Estimates for ideal, clean interfaces

Task: estimate the ML-r²SCAN+rVV10 result for P4/nmm TaMoN(001) on C2/m CuAl(001).
Answer: work of separation 1.74 J/m²

Q: What does ML-r²SCAN+rVV10 give for Pmmn Cu3Sn(100) on Cmcm Al2TiO5(010) (remark: this method failed a lab check: work of separation)?
A: The work of separation is 0.64 J/m².